Rough figures, taken from calculations and perturbed at random

{"formula": "monoclinic Hf1 O4 Zr1", "sg": "#7", "case": "complex formed by substitutional Y on the Zr site and a missing O atom, ordered arrangement of the alloy atoms", "xc": "approximate HSE06", "remark": "the host may rearrange around Y_Zr(+1)", "E_bind for Fermi level at the host's own trapped hole's level (positive if bound) [eV]": 0.17}
{"formula": "Si", "case": "complex formed by a substitutional S dopant and interstitial Ni", "xc": "approximate HSE06", "remark": "S_Si–Ni_i(-1) has rearranged away from the named sites", "E_bind for E_F at the CBM (positive if bound) [eV]": 0.76}
{"formula": "θ-Al2O3", "case": "complex formed by substitutional Hf on the Al site and substitutional N on the O site", "xc": "approximate HSE06", "remark": "the host may rearrange around Hf_Al–N_O(+3)", "E_bind for (Hf(Al)-N(O)) (q = +3) formed from Hf(Al) (q = +1) + N(O) (q = +2) (positive if bound) [eV]": -1.3}
{"formula": "zinc-blende GaAs", "sg": "F-43m", "case": "B on Ga's site next to a vacancy of Ga", "xc": "approximate HSE06", "remark": "B_Ga–v_Ga can rearrange into a lower defect; v_Ga can rearrange into a lower defect", "E_bind for (B(Ga)-v(Ga)) (q = -1) formed from B(Ga) (q = 0) + v(Ga) (q = -1) (positive if bound) [eV]": 0.03}
{"formula": "monoclinic ZrO2", "sg": "P21/c", "case": "Mg on Zr's site next to N on O's site", "xc": "approximate HSE06", "remark": "the host may rearrange around N_O(+3)", "E_bind for (Mg(Zr)-N(O)) (q = +1) formed from Mg(Zr) (q = -2) + N(O) (q = +3) (positive if bound) [eV]": 2.11}